Surrogate-model predictions

We ran ML-predicted r2SCAN+rVV10 on Pbam Ru5Si3(100) on top of Pnma PbBr2(001) (remark: this method failed a lab check: work of separation) and found that its work of separation is 1.12 J m-2.
When Pm-3m ScPd3(110) on top of P6_3/mmc Ti2AlC(0001) is calculated with ML-predicted r2SCAN+rVV10, the work of separation is 4.39 J m-2.
When Fm-3m Al(111) on top of Fd-3m HfMo2(110) is calculated with ML-predicted r2SCAN+rVV10, the work of separation is 4.19 J m-2.
When Fm-3m Cu(100) on Cmcm DyCl3(021) is calculated with ML-predicted r2SCAN+rVV10 (remark: this method failed a lab check: work of separation), the work of separation is 0.62 J m-2.
When C2/m NbSb2(001) on top of P4_2/nmc HfO2(001) is calculated with ML-predicted r2SCAN+rVV10 (remark: this method failed a lab check: work of separation), the work of separation is 1.64 J m-2.
We ran ML-predicted r2SCAN+rVV10 on Cmcm ZrSi2(010) on top of Pm-3m NbIr3(100) and found that its work of separation is 5.57 J m-2.
We ran ML-predicted r2SCAN+rVV10 on P-6m2 WN(0001) on Fm-3m K2Te(110) (remark: this method failed a lab check: work of separation) and found that its work of separation is 1.32 J m-2.
We ran ML-predicted r2SCAN+rVV10 on Pa-3 PdSb2(110) on top of I4/mcm TiSb2(101) and found that its work of separation is 1.7 J m-2.
We ran ML-predicted r2SCAN+rVV10 on Pm-3m ZrRu(100) on I41/amd MoB(001) and found that its work of separation is 5.45 J m-2.
We ran ML-predicted r2SCAN+rVV10 on R-3c PrAlO3(01-12) on top of Fd-3m Si(100) and found that its work of separation is 2.16 J m-2.
When P21/m TaS3(10-2) on P2/c ZnWO4(010) is calculated with ML-predicted r2SCAN+rVV10 (remark: this method failed a lab check: work of separation), the work of separation is 0.34 J m-2.
We ran ML-predicted r2SCAN+rVV10 on Pm-3m TbZn(110) on top of P6_3mc PbI2(0001) [4H polytype] (remark: this method failed a lab check: work of separation) and found that its work of separation is 1.04 J m-2.